Estimates, from a fitted model

# ML-estimated elastic stiffness constant C11 [gigapascals]; ML-estimated thermal conductivity [W/(m K)]; ML-estimated Debye temperature Θ_D [K]
TmTlTe2 | 60 0.96 156
MoNiNb | 359 19.1 395
Cu0.99Au0.01 | 170 370 339
Mo3Ga7 | 243 4.36 403
Os0.95Fe0.05 | 692 78 460
Ce21Mn8Si12Sb7 | 112 1.38 230
CdGd6Rb3F23 | 106 1.55 288
Mn0.15Fe0.85 | 204 34.5 443
HfCo0.047C0.893 | 478 28.0 518
CoMgSi | 217 30.2 482
CeV2Si2 | 185 6.3 378
Cu3CdCs | 71 28.3 166
F2 (P63/mmc) | 6.7 2.47 156
TlH3Hg | 28.9 2.42 121
Be0.95Te0.05 | 259 47.8 945
Ti2.988Sn0.996Mn0.002Fe0.018 | 183 6.7 306